Estimates, from a fitted model

For each compound: ML-estimated forbidden gap [eV]; ML-estimated bulk modulus K [GPa]
InSbSeZn: 0.90 52
AgIn3P2S2: 1.25 57
BiLiSrS3 (P21/c): 1.47 41.5
MgAg2SnTe4: 1.00 36.1
AuCl4Cs: 2.43 12.1
FeSb2SO7: 2.52 46.9
VP2S9: 1.59 13.1
Y4Ho2I3ClO7: 4.62 53